Learned estimates of DFT results for known or invented materials (not calculations).

Calculations on MnCo5Se8 (space group F-43m, No. 216) with ML-DFT-r2SCAN yield a mean lattice thermal conductivity with one isotope of each element at 300 K by the Boltzmann equation in r2SCAN of 13 W/(m K). With ML-DFT-r2SCAN, we obtain for Pd2SrO5 (space group C2/m, No. 12) (temperature: 300) a mean lattice thermal conductivity with one isotope of each element at 300 K by the Boltzmann equation in r2SCAN of 12 W/(m K). With ML-DFT-r2SCAN, we obtain for Ga4In2Cd30As4Se24S9 (space group P-1, No. 2) (calculated at 300 K) an isotopically pure lattice thermal conductivity of 2.2 W/(m K). With ML-DFT-r2SCAN, we obtain for Sn2CaS5 (space group Pbam, No. 55) (calculated at 300 K) an isotopically pure lattice thermal conductivity of 2.0 W/(m K).